- tetragonal Rb2CaCl4 (I4/mmm): ML-r2SCAN+rVV10 elastic constant (C66) 9 GPa
- tetragonal O5Si2Sb (I4/mcm): ML-r2SCAN meta-GGA elastic constant (C66) 48 GPa
- triclinic C2H5BaN3O5S (P-1): ML-r2SCAN+rVV10 elastic constant (C66) 14 GPa
- tetragonal Mo2Al (I4/mcm): ML-r2SCAN meta-GGA elastic constant (C66) 113 GPa
- monoclinic ordered La4Fe2Si0.5Ge0.5Se (Cm): ML-r2SCAN+rVV10 elastic constant (C66) 26 GPa
- La4Ge3Au (P4/mmm): ML-r2SCAN meta-GGA elastic constant (C66) 32 GPa
- tetragonal ScYZr2 (P4mm): ML-r2SCAN meta-GGA elastic constant (C66) 20 GPa
- monoclinic K2SClF5 (P21/c): ML-r2SCAN meta-GGA elastic constant (C66) 10 GPa